| compound | functional | remark | result |
|---|---|---|---|
| a-Al2O3 with a RuW metal gate, with 4.5 interfacial O atoms per nm² | ML-r²SCAN | a learned potential made the glass | unrelaxed W_sep 2.12 J/m2 |
| amorphous Zn74Ti18Sc8 oxynitride with 37% N | ML-HSE | a learned potential made the glass | predicted bandgap with tail states 2.93 eV |